monoclinic BaCa5S6 (space group C2/m, No. 12), (10-1)-oriented surface; ML-DFT-r2SCAN; surface formation energy: 0.4 J/m2
orthorhombic CoI2O8 (space group Ama2, No. 40), (113)-oriented surface; ML-r2SCAN+U; surface formation energy: 0.4 J/m2
Sr5Mg12SnGe6Se24 (space group C2), (010) surface; ML-DFT-r2SCAN; surface formation energy: 0.4 J/m2
orthorhombic BaF22Sb2Xe5 (space group Fmmm, No. 69), (021)-oriented surface; ML-DFT-r2SCAN; surface formation energy: 0.1 J/m2